Estimates for ideal, clean interfaces

Formula  Functional  Remark  W$_{sep}$ [J/m^2]
MnSb(10$\bar{1}$0) (P6$_3$/mmc) on top of PbI$_2$(0001) (P6$_3$mc)  surrogate r2SCAN+rVV10  this method failed a lab check: work of separation  0.2
P63/mmc ScTe(10-13) on P-3m1 CaZn2P2(0001)  surrogate r2SCAN+rVV10  this method failed a lab check: work of separation  1.3
film of Ru(0001) on NbB(111)  surrogate r2SCAN+rVV10  this method has passed no lab check, and failed one on pairs that react  5.29
Ru$_2$Si(001) (Pnma) on top of CuInS$_2$(103) (I$\bar{4}$2d)  surrogate r2SCAN+rVV10  this method failed a lab check: work of separation  2.41
P4/mmm CoPt(001) on Pn-3m SiC2N4(100)  surrogate r2SCAN+rVV10  this method failed a lab check: work of separation  1.05
Im-3m Nb(110) on R32 Ga7Te10(01-12)  surrogate r2SCAN+rVV10  this method failed a lab check: work of separation  2.44
P63/mmc PtSn(10-11) on Pm-3m LiTl(100)  surrogate r2SCAN+rVV10  -  2.15
Cu$_2$GeTe$_3$(010) (Imm2) on top of Ba$_2$ZnO$_3$(001) (C2/c)  surrogate r2SCAN+rVV10  this method failed a lab check: work of separation  0.91